Surrogate-model predictions

monoclinic hafnium dioxide, Al_Hf-Cu_i associate; ML-HSE06; association energy for Al_Hf (q = -1) + Cu_i (q = +1) -> (Al_Hf–Cu_i) (q = 0) (> 0 is attractive) 1.07 eV